We used a machine-learned model to estimate what the named method would give for every value below; these are not calculations or measurements. Some random noise has been added.

System: the Br_O–H_O complex in cubic red copper oxide (Pn-3m, No. 224); functional: estimated HSE06; binding energy (positive if they attract) (between neutral defects): 1.6 eV.
The short answer is that the estimated HSE06 association energy for neutral pair from neutral constituents (energy cost of separating the pair) for interstitial Sc next to interstitial Ta in hexagonal La2O3 (P-3m1) is -0.1 eV.
The estimated HSE06 data give the complex binding energy for neutral defects (positive = bound) for a nickel atom occupying a germanium lattice site next to a bismuth atom occupying an oxygen lattice site (Ni_Ge–Bi_O) in tetragonal germanium dioxide as 3.7 eV.
In the estimated HSE06 description of the oxygen-carbon pair (O_i–C_As) in zinc-blende BAs, the E_b (positive if bound) for neutral pair from neutral constituents is about 1.5 eV.
What does estimated HSE06 give for the binding energy (positive if they attract) (between neutral defects) of a vacancy–carbon defect pair (V_O–C_i) in quartz-type germanium dioxide? about 2.59 eV.
The pairing energy (neutral defects, positive if bound) for the B-vacancy pair (B_Zr–Vac_Hf) in HfZrO4 (Pc, compositionally ordered alloy), according to estimated HSE06, is 0.0 eV.
Estimated HSE06 | Ta on Hf's site next to interstitial Ru in monoclinic HfO2 (P21/c) | binding energy of the complex for neutral pair from neutral constituents (> 0 is attractive) | 1.12 eV
